Crystal & Symmetry & System & Functional & Remark & Result \\
\hline
amorphous Si61B16Zr12Al11 oxide & - & - & ML-r2SCAN with HSE06's shift & a learned potential made the glass; this method failed a lab check & predicted band gap energy by the Tauc method 6.04 eV \\
YPa7O19 & C2 & temperature: 300 & ML-r2SCAN & - & r2SCAN-BTE orientationally averaged lattice thermal conductivity at room temperature in the isotopically pure limit 5.3 W m⁻¹ K⁻¹ \\
BaZn7O8 & P3m1 & - & ML-r2SCAN+rVV10 & - & predicted band gap 1.36 eV \\
Sb (0001) bonded to AlPO4 (10−12) (berlinite structure) & - & - & ML-r2SCAN+rVV10 with HSE06 band edges & - & n-type Schottky barrier 2.64 eV \\
V2Ga5/Cd2SeTe (001) stack & - & - & ML-r2SCAN with HSE06 band edges & this method failed a lab check & n-type Schottky barrier 0.01 eV \\
Ce2MnSe4 & P21 & - & ML-r2SCAN & - & mh 23.0 m₀ \\
ScGa/InGaP2 (001) stack & - & - & ML-r2SCAN with HSE06 band edges & this method failed a lab check & n-type Schottky barrier 0.62 eV \\
Nb0.93W0.07O1.458N0.718 glass & - & - & ML-r2SCAN+rVV10 & a learned potential made the glass & Young's modulus E 107 GPa \\
CuAsS3 & P21/c & - & ML-r2SCAN and r2SCAN+rVV10 & - & electronic part of the relative permittivity (εel) 8.0 \\
ZrSc2GeOs4 & Pmmm & - & ML-r2SCAN & - & K0 217 GPa \\
B3N3H3F3 & R-3c & - & ML-r2SCAN+rVV10 & - & mh 1.78 m₀ \\
BaPuTiO6 & P-31c & - & ML-r2SCAN+U and HSE06 & - & static relative permittivity 18.1 \\
Ca2NiGa3 & Cm & - & ML-r2SCAN & - & predicted band gap 0.00 eV \\
Sr3Ge2B6O16 & P-1 & - & ML-HSE06 & - & electronic part of the relative permittivity (εel) 2.81 \\
amorphous Ge36As16In15Te33 & - & - & ML-r2SCAN+rVV10 & a learned potential made the glass & formation energy -0.01 eV atom⁻¹ \\
interface between amorphous Hf2Ta2O9 and ML WS2 & - & - & ML-r2SCAN with hybrid band edges & a learned potential made the glass; this method failed a lab check & conduction band offset (insulator relative to the semiconductor) 1.15 eV \\